Surrogate-model predictions for known or invented materials.

Formula  Space group  Case  Method  Remark  Result
AgIrSiS4  Imma  (011) surface, from the bulk band edges  ML-HSE  -  ionisation energy 5.5 eV
monolayer Bi2Te3 on Ag(100)  -  -  ML-r²SCAN+rVV10 with HSE06 band edges  this method failed a lab check  electron barrier height -0.8 eV
Na2LuBiTe4  P2/m  -  ML-r²SCAN+rVV10  -  G 22 GPa
C7H8CdN4O5S  P21  -  ML-r²SCAN+rVV10  -  effective mass of electrons 8 m0
TiW7  Im-3m  -  ML-r²SCAN  -  average linear thermal expansion coefficient at room temperature 5 ×10⁻⁶ K⁻¹
ThCl4  I41/amd  La on Th's site  ML-HSE  further charges may be stable  (0/-1) charge transition level above the VBM 0.7 eV
GaAs/GaSb on GaAs(110)  -  -  ML-HSE06 with spin–orbit coupling  this method failed a lab check  valence-band edge of GaAs above that of GaSb -1.2 eV
La2CaGeO6  Pm  -  ML-r²SCAN  -  effective mass of electrons 0.7 m0
Ag3NbS4  P-43m  vanadium at the Nb position  ML-DD-RSH-CAM  further charges may be stable  (0/-1) charge transition level above the VBM 1.8 eV
film of Sr (111) on zabuyelite-structured Li2CO3 (001)  -  -  ML-r²SCAN+rVV10  this method failed a lab check  separation work 0.4 J m⁻²
RhSi/GaN (0001) Schottky contact  -  -  ML-r²SCAN  -  interface energy E_int 1.6 J m⁻²
Hf3Si70Ta27 glass (density 2.216 g/cm³)  -  -  ML-r²SCAN+rVV10  a learned potential made the glass  formation energy 0.1 eV/atom
CuAl2O3(OH)  P21/m  -  ML-HSE  -  estimated band gap 4.1 eV
Sr2ZnSi2O7  P-421m  neutral Zn vacancy, Zn-rich  ML-r²SCAN  -  defect formation energy 7.3 eV
In(101) on SnO(001) (litharge structure)  -  -  ML-r²SCAN+rVV10 with HSE06 band edges  -  electron barrier height -0.4 eV
glassy Al92Zr8 (density 2.551 g/cm³)  -  -  ML-r²SCAN  a learned potential made the glass  static dielectric constant ε0 17